Estimates for ideal, clean interfaces

Within estimated r²SCAN+rVV10, fcc cobalt (111) on top of rhombohedral nickel subsulfide (10-11) is found to have a work of separation per unit area of 2.5 J m-2.
Cmcm LaRh(010) on P4/mbm YB4(100) was studied in estimated r²SCAN+rVV10, where its work of separation per unit area equals 2.3 J m-2.
monoclinic cobalt monogermanide (100) on top of cubic cadmium selenide (110) was studied in estimated r²SCAN+rVV10 (remark: this method failed a lab check: work of separation), where its work of separation per unit area equals 1 J m-2.
P42/mnm CoGa3(111) on P63/mmc Cd(0001) was studied in estimated r²SCAN+rVV10, where its work of separation per unit area equals 1.4 J m-2.
Mo(110) on TaSi2(0001) (C40 structure) was studied in estimated r²SCAN+rVV10 (remark: this method has passed no lab check, and failed one on pairs that react), where its interface separation energy equals 4.9 J m-2.
Within estimated r²SCAN+rVV10, Ni(001) on Pd2Si(0001) (Fe2P structure) (remark: this method has passed no lab check, and failed one on pairs that react) is found to have an interface separation energy of 3.5 J m-2.
Within estimated r²SCAN+rVV10, orthorhombic Li2PdO2 (001) on top of cubic gallium phosphide (110) is found to have a work of separation per unit area of 0.6 J m-2.
Within estimated r²SCAN+rVV10, cubic TbHg (100) on top of delafossite cuprous chromite (1-102) (remark: this method failed a lab check: work of separation) is found to have a work of separation per unit area of 2.4 J m-2.
hexagonal titanium (0001) on top of tetragonal copper indium sulfide (103) was studied in estimated r²SCAN+rVV10 (remark: this method failed a lab check: work of separation), where its work of separation per unit area equals 3.6 J m-2.
Within estimated r²SCAN+rVV10, tetragonal copper dialuminide (110) on top of hexagonal Y5Ge3 (0001) is found to have a work of separation per unit area of 2.8 J m-2.
cubic carbon (111) on top of orthorhombic dicalcium silicide (100) was studied in estimated r²SCAN+rVV10, where its work of separation per unit area equals 1.8 J m-2.
orthorhombic indium(I) iodide (010) on top of cubic cadmium telluride (110) was studied in estimated r²SCAN+rVV10, where its work of separation per unit area equals 0.3 J m-2.
tetragonal Hf2Ge (101) on top of oP10-CrB4 (100) was studied in estimated r²SCAN+rVV10, where its work of separation per unit area equals 4.2 J m-2.
β′-NbRu (101) on top of cubic sodium fluoride (100) was studied in estimated r²SCAN+rVV10 (remark: this method failed a lab check: work of separation), where its work of separation per unit area equals 0.7 J m-2.
the barium (110)–potassium chloride (110) (rock salt structure) interface was studied in estimated r²SCAN+rVV10 (remark: this method failed a lab check: a work of adhesion's change between two substrates), where its interface separation energy equals 0.4 J m-2.
Within estimated r²SCAN+rVV10, orthorhombic YGe3 (010) on top of monoclinic Gd3BiO3 (100) (remark: this method failed a lab check: work of separation) is found to have a work of separation per unit area of 1.9 J m-2.
Within estimated r²SCAN+rVV10, cubic NiMnSb (110) on top of hexagonal nickel nitride (11-21) is found to have a work of separation per unit area of 3.1 J m-2.
orthorhombic zirconium digermanide (010) on top of hexagonal LaGa2 (0001) was studied in estimated r²SCAN+rVV10, where its work of separation per unit area equals 3 J m-2.
cubic scandium dodecaboride (100) on top of tetragonal barium peroxide (001) was studied in estimated r²SCAN+rVV10 (remark: this method failed a lab check: work of separation), where its work of separation per unit area equals 4.3 J m-2.
Within estimated r²SCAN+rVV10, Fm-3m SrO(100) on Fm-3m NaCl(100) is found to have a work of separation per unit area of 0.4 J m-2.
the lithium (110)–BaO-terminated barium titanate (001) (cubic perovskite structure) interface was studied in estimated r²SCAN+rVV10 (remark: this method failed a lab check: a work of adhesion's change between two substrates), where its interface separation energy equals 0.5 J m-2.
fluorite-type nickel disilicide (111) on top of orthorhombic titanium monosilicide (001) was studied in estimated r²SCAN+rVV10, where its work of separation per unit area equals 2.9 J m-2.
hexagonal tungsten diboride (0001) on top of β-WP2 (010) was studied in estimated r²SCAN+rVV10, where its work of separation per unit area equals 3.7 J m-2.
Within estimated r²SCAN+rVV10, orthorhombic scandium aluminate (001) on top of monoclinic copper germanium sulfide (010) is found to have a work of separation per unit area of 1.4 J m-2.
bcc molybdenum (100) on top of orthorhombic BaPdS2 (110) was studied in estimated r²SCAN+rVV10 (remark: this method failed a lab check: work of separation), where its work of separation per unit area equals 2.6 J m-2.
monoclinic magnesium molybdate (110) on top of orthorhombic barium iodide (001) was studied in estimated r²SCAN+rVV10, where its work of separation per unit area equals 0.3 J m-2.
Within estimated r²SCAN+rVV10, the platinum (001)–aluminum fluoride (10−10) (rhombohedral trifluoride structure) interface (remark: this method failed a lab check: a work of adhesion's change between two substrates) is found to have an interface separation energy of 0.2 J m-2.
Ni(001) on Ta2O5(111) (B-type pentoxide structure) was studied in estimated r²SCAN+rVV10 (remark: this method failed a lab check: a work of adhesion's change between two substrates), where its interface separation energy equals 1.7 J m-2.
Within estimated r²SCAN+rVV10, fluorite-type nickel disilicide (111) on top of cubic Cu3Au (111) is found to have a work of separation per unit area of 2.6 J m-2.
Within estimated r²SCAN+rVV10, hexagonal BaAgSb (0001) on top of hexagonal beryllium oxide (11-20) is found to have a work of separation per unit area of 0.4 J m-2.
tetragonal molybdenum dioxide (100) on top of rock-salt lithium fluoride (100) was studied in estimated r²SCAN+rVV10 (remark: this method failed a lab check: work of separation), where its work of separation per unit area equals 0.2 J m-2.
hexagonal scandium diboride (10-11) on top of tetragonal titanium diantimonide (110) was studied in estimated r²SCAN+rVV10, where its work of separation per unit area equals 2 J m-2.